Neural-network predictions for materials that may not exist:

[ML-r²SCAN+rVV10] Au(111) on TiSi(001) (FeB structure) (remark: this method failed a lab check): contact angle θ = 3 deg